Machine-learning estimates for materials that may not exist.

With ML-DFT-r2SCAN, we obtain for rhombohedral Al1 Ir1 S6 Sc2 in R3 an effective mass of holes of 1.33 m₀.